These calculated values have been blurred a little, so none is exact

HfO2 (Pca21), F_O-Y_Hf complex
functional: approximate HSE06
neutral binding energy: 5.7 eV